formula	functional	remark	result
Li2PdO2 (011) (Immm)/Ca2SnO4 (010) (Pbam)	ML-r²SCAN+rVV10 with HSE06 band edges	-	valence-band offset (Li2PdO2 minus Ca2SnO4) 1.11 eV
I-42d CuBSe2(101) on Pm-3m SrZrO3(110)	ML-r²SCAN+rVV10 with HSE06 band edges	-	valence-band offset (CuBSe2 minus SrZrO3) 2.67 eV
CaPtO3 (110) (Cmcm)/LaTaO4 (100) (P2_1/c), fit 2	ML-r²SCAN+rVV10 with HSE06 band edges	-	valence-band offset (CaPtO3 minus LaTaO4) 1.41 eV
MgI2 (0001) (P-3m1)/LiRhO2 (0001) (R-3m)	ML-r²SCAN+rVV10 with HSE06 band edges	-	valence-band offset (MgI2 minus LiRhO2) -2.66 eV
HfO2 (011) (Pbca)/MgAl2O4 (111) (Fd-3m), fit 3	ML-r²SCAN+rVV10 with HSE06 band edges	-	valence-band offset (HfO2 minus MgAl2O4) -0.15 eV
Ibam Ba2ZnSb2(110) on R-3m RbErS2(10-11)	ML-r²SCAN+rVV10 with HSE06 band edges	4f levels left out	valence-band offset (Ba2ZnSb2 minus RbErS2) 2.84 eV
F-43m BAs(110) on R-3m LaCuO2(01-12)	ML-r²SCAN+rVV10 with HSE06 band edges	-	valence-band offset (BAs minus LaCuO2) 1.44 eV
SrIn2P2 (10-10) (P6_3/mmc)/Sr2In2O5 (100) (Ima2)	ML-r²SCAN+rVV10 with HSE06 band edges	-	valence-band offset (SrIn2P2 minus Sr2In2O5) 1.78 eV
ThSe2 (001) (Pnma)/B6As (01-12) (R-3m)	ML-r²SCAN+rVV10 with HSE06 band edges	-	valence-band offset (ThSe2 minus B6As) 0.88 eV
LiBr (100) (Fm-3m)/CuInS2 (110) (I-42d)	ML-r²SCAN+rVV10 with HSE06 band edges	-	valence-band offset (LiBr minus CuInS2) -1.99 eV
InGaO3 (10-10) (P6_3/mmc)/Cs2O (0001) (R-3m), fit 2	ML-r²SCAN+rVV10 with HSE06 band edges	-	valence-band offset (InGaO3 minus Cs2O) -2.83 eV
AlN (10-10) (P6_3mc)/SrBi2Ta2O9 (100) (Cmc2_1)	ML-r²SCAN+rVV10 with HSE06 band edges	-	valence-band offset (AlN minus SrBi2Ta2O9) 0.66 eV